triclinic Cs₂SrO₂ in P-1 was studied in ML-HSE06, where its predicted E_gap equals 2.81 eV.
monoclinic Ca₂CuScS₂Se in P2/m was studied in ML-DD-r2SCANH with spin-orbit coupling, where its predicted E_gap equals 1.33 eV.
Within ML-HSE06, La3SbO8 in P-1 is found to have a predicted E_gap of 3.89 eV.
Sr2RhSbO6 in P21/c was studied in an ML model of an optimally tuned hybrid with spin-orbit coupling, where its predicted E_gap equals 2.43 eV.
Within ML-HSE06, orthorhombic Ba₂Sr₂Ca₂H₇Cl₄F in Pmm2 is found to have a predicted E_gap of 4.11 eV.
Within ML-HSE06, monoclinic Na₃Zn₄InF₁₂ in Pc is found to have a predicted E_gap of 4.34 eV.
Within ML-HSE06, CaYSbS6 in P2/m is found to have a predicted E_gap of 1.51 eV.
Within ML-HSE06, rhombohedral HfCdHgSbS₆ in R32 is found to have a predicted E_gap of 0.00 eV.
Within ML-HSE06+D3, hexagonal mercurous iodide in P6₃/mmc is found to have a predicted E_gap of 2.05 eV.
monoclinic tin tetrachloride in C2/c was studied in ML-HSE06, where its predicted E_gap equals 4.50 eV.
Within ML-HSE06, hexagonal BaYGe₄N₇ in P6₃mc is found to have a predicted E_gap of 3.12 eV.
ScYAs2 in R-3m was studied in ML-HSE06, where its predicted E_gap equals 0.00 eV.
Within ML-HSE06, monoclinic NbPt₂Se₃ in P2₁/m is found to have a predicted E_gap of 0.00 eV.
Within ML-HSE06, monoclinic C₄H₆MgO₆ in P2₁/c is found to have a predicted E_gap of 5.78 eV.
H7C6SN5O4 in P-1 was studied in ML-HSE06, where its predicted E_gap equals 3.82 eV.
Within ML-HSE06, monoclinic Ra₂(OH)₂BrCl in Cm is found to have a predicted E_gap of 5.50 eV.